Compound	Method	Φ_Bn [eV]
Fe(110)/Sr-terminated orthorhombic perovskite-type SrHfO3(010)	ML-r2SCAN+rVV10 with HSE06 band edges	1.94